Approximate values from a learned model for real and hypothetical materials (not simulated directly).

When K$_5$Mo$_4$F (#148) is calculated with ML-r²SCAN+rVV10, the μ_0M_s is 0.011 T.